Predictions of a model fitted to DFT for known or invented materials (not simulated directly).

ML-r2SCAN meta-GGA run on orthorhombic ScNb4C4 (Pmmm, no. 47) finished: intraband plasma frequency = 3.52 eV
ML-r2SCAN meta-GGA run on monoclinic Rb9O2 (P21/m, no. 11) finished: intraband plasma frequency = 1.95 eV
ML-r2SCAN meta-GGA run on orthorhombic VAs2Ru3 (Pbca, no. 61) finished: intraband plasma frequency = 1.95 eV
ML-r2SCAN meta-GGA run on tetragonal Ti2Pd9Rh (P4/mmm, no. 123) finished: intraband plasma frequency = 3.09 eV
an ML model of the bands' velocities (r2SCAN, with PBEsol's spin-orbit correction) run on hexagonal Hf2RhC (P63/mmc, no. 194) finished: unscreened plasma frequency ω_p from the r²SCAN functional = 4.09 eV
ML-r2SCAN meta-GGA run on Ta4AlGaC2S4 (Cmmm) finished: intraband plasma frequency = 3.37 eV
ML-r2SCAN meta-GGA run on tetragonal Mg4ZrPd15 (P4/mmm, no. 123) finished: intraband plasma frequency = 4.20 eV
ML-r2SCAN meta-GGA run on Al9Zn2Fe4Ge3 (P-3m1) finished: intraband plasma frequency = 2.57 eV
ML-r2SCAN meta-GGA run on orthorhombic MgAu2Zn8 (Immm, no. 71) finished: intraband plasma frequency = 6.63 eV
ML-r2SCAN, from the Fermi surface run on tetragonal CsCu4Se3 (P4/mmm, no. 123) finished: ⟨ω_p⟩ = 2.13 eV
ML-r2SCAN+rVV10 run on monoclinic Ba2YHfP4 (P2/m, no. 10) finished: intraband plasma frequency = 2.74 eV
ML-r2SCAN meta-GGA run on cubic LiSmNi4 (F-43m, no. 216) finished: intraband plasma frequency = 3.00 eV